These calculated values have been blurred a little, so none is exact

Nb, Ta on the Nb site paired with a Nb vacancy, bcc
functional: approximate r2SCAN
energy barrier for diffusion (excluding formation) (in all three dimensions): 0.8 eV

InGaAs2, diffusing K interstitials in the +1 charge state, ordered zinc-blende
functional: approximate HSE06
rate-limiting migration barrier (in all three dimensions): 0.62 eV